Estimates, from a fitted model

For each compound: ML-estimated average volume per atom [Å³]; ML-estimated temperature of fusion [kelvins]; ML-estimated highest optical phonon frequency [wavenumbers]; ML-estimated bulk modulus [GPa]; ML-estimated Debye temperature [kelvin]
MgKHO₂: 12.58, 1121, 2400, 40.7, 431
Ce5Ga4I4: 30.7, 1386, 200, 37.6, 174
Sm3SiTe6Cl: 29.6, 1355, 350, 42.8, 190
RuCs₂F₆: 19.22, 837, 610, 19.4, 174
In₅MnCe: 23.6, 1169, 200, 66, 212
AgNbS₂O₇: 13.74, 892, 1200, 36.9, 326
CoCaSrGeH₃: 15.05, 1143, 1200, 52, 370
MnCs₂F₅: 21.3, 973, 580, 19.9, 189
Al₂GaSe₃: 24.5, 1217, 430, 29.2, 221
TaNdBa₂O₆: 15.78, 2655, 800, 139, 355
Ca₃P₁.₄As₀.₆O₈: 12.55, 1823, 1100, 93, 516
Rb₅Si₂NiAgO₈: 18.30, 1199, 1000, 48.4, 273
TaSrSb₂I: 31.1, 1307, 210, 38.3, 161
Ti₂CaRb₂O₆: 15.41, 1536, 830, 74, 390
BiGaIn₄S₉ (Aea2): 23.2, 1153, 380, 42.0, 229
CoRbH₄IO₆F: 12.63, 648, 2400, 27.3, 263
La4O3.2Se0.8S3: 21.0, 1806, 500, 79, 297
Ba₄Cu₂.₈₈Fe₀.₁₂Ge₂₀: 22.5, 977, 260, 63, 254
Cs3Ho6SbTe3S10: 28.8, 1554, 340, 43.0, 205
Fe₁₅Mn₅Ge₁₁: 12.94, 1302, 300, 121, 385
SbC₄N₂H₆S₂: 13.06, 498, 3200, 10.7, 220
CaAsH₃Pt₂O₉: 10.92, 1054, 1700, 86, 354
YbNbCu₀.₀₀₇V₀.₀₀₅₄P₀.₀₀₀₆O₄.₀₂₂: 11.93, 2209, 830, 172, 445
K2NaTaSe4: 31.1, 983, 310, 15.8, 141
ErFe3B4S12: 17.64, 1241, 870, 61, 338
VAsH₅NO₆: 10.06, 575, 2900, 27.4, 348
GdH₂BrO₅: 12.21, 867, 2000, 54, 302
Zr₁₂GaC₄Sb: 18.21, 2317, 530, 134, 376
Rb2H4C2SCl2O6 (P21/c): 15.22, 498, 3200, 15.6, 225
TlFe₂Se₂: 20.9, 1059, 260, 38.5, 167
V₃Cl₁₁O₂: 24.5, 341, 910, 10.2, 171
Bi₂CoC₂BrN₅: 16.22, 1042, 1700, 56, 248